Crystal	Symmetry	Case	Method	Remark	Result
Sr6Ti2As4Ru2O25	#82	-	ML-r2SCAN	-	shear modulus G 48 GPa
Al0.52Si0.48OxNy glass (N/(N+O) = 0.34)	-	-	an ML model of a learned potential	-	dens. 2.8 g/cm³
LiLa4FeO8(131)	#65	-	ML-r2SCAN	-	ionization potential 4.8 eV
InGaBi2	P4/nmm	-	ML-r²SCAN+rVV10	-	estimated bandgap energy 0.0 eV
Rb2Zr3O6(O2)	#92	-	ML-r²SCAN0	-	E_f -3.0 eV per atom
LaP3O9	#11	P self-interstitial (P_i), in the growth that favours it most	ML-r²SCAN with HSE06 band edges	further charges may be stable	formation energy ΔEf with the Fermi level at the center of the bandgap 4.3 eV
Pt3Sn(111) deposited on BaF2(111)	-	-	ML-r²SCAN+rVV10	this method failed a lab check	work of separation (WoS) 0.5 J/m²
Cr2Ir3B5	#44	-	ML-r2SCAN	-	B0 277 GPa
RbAuCuAlSnS5(120)	#17	-	ML-r2SCAN	-	E_surf 0.3 J/m²
AgInSiSe4(100)	#82	from the bulk band edges	ML-r²SCAN+rVV10	-	ionization potential 6.6 eV
Cs3BiP2O8(0001)	#164	-	ML-r2SCAN	-	ionization potential 4.6 eV
Na3CoTe3	#14	-	ML-HSE06	-	estimated bandgap energy 1.1 eV
CaV4O8	#8	-	ML-r2SCAN	-	B0 124 GPa
amorphous As78Al17La5 oxynitride with 35% N	-	-	an ML model of a learned potential	-	dens. 4.1 g/cm³
α-FeSi2–6H-SiC(000-1) interface	-	-	ML-r²SCAN with HSE06 band edges	this method failed a lab check	electron Schottky barrier 0.9 eV
Na4NiSeO6	C2	-	ML-r²SCAN+U	-	B0 98 GPa
ordered CuI0.5Br0.5	#12	-	ML-r²SCAN and HSE06	-	high-frequency dielectric constant ε∞ 4.7
C12H23BrO4	#9	-	ML-r²SCAN+rVV10	-	average electron effective mass 7 m_e
CuMn7Ta16O48(01-1)	#2	-	ML-r²SCAN+U	-	E_surf 1.1 J/m²
Zn0.72Ge0.24In0.04O1.26 glass	-	-	ML-r²SCAN+rVV10	a learned potential made the glass	formation energy per atom (E_form) -1.6 eV per atom
Er4RuHg(110)	#216	-	ML-RPBE	-	Ead of H using RPBE -0.9 eV
RbNbSe2(10-12)	#194	-	ML-r2SCAN	-	r²SCAN adsorption energy of NH3 -1.0 eV
Sr6YFe(BiO3)6	#148	-	ML-r²SCAN+U and HSE06	-	high-frequency dielectric constant ε∞ 4.3
InAlAs (In fraction 0.8125)/SiGe (Ge fraction 0.25) heterostructure, (110) orientation, at the in-plane lattice constant of Si0.25Ge0.75	-	-	ML-HSE06 + SOC	this method failed a lab check	VBO (first layer relative to the second layer) 0.3 eV
Au(100)–1L Bi2Se3 interface	-	-	ML-r²SCAN+rVV10 with HSE06 band edges	this method failed a lab check	electron Schottky barrier -0.7 eV
VIrPtZn(100)	#99	-	ML-r2SCAN	-	E_surf 2.4 J/m²
orthorhombic NiGe(101)/rhombohedral RbYS2(0001)	-	-	ML-r²SCAN+rVV10 with HSE06 band edges	this method failed a lab check	electron Schottky barrier 2.9 eV
SrHf2CuP4	Cmcm	-	ML-r2SCAN	-	plasma energy 2.6 eV
crystalline NbAlN2 on amorphous ZrO2 with 7 O/nm² between them	-	-	ML-r2SCAN	a learned potential made the glass; this method failed a lab check	Φm,eff 4.4 eV
SrLa3Ga4	#44	-	ML-r²SCAN+rVV10	-	B0 47 GPa
Sn2Hg6Se4O3F9	#1	migration of the Sn interstitial, ion charge: 2, path: the easiest	ML-r²SCAN+rVV10 on a learned potential's paths	-	activation barrier for hopping 1.0 eV
Pd7Ga2Sn	#25	-	ML-r2SCAN	-	plasma energy 4.5 eV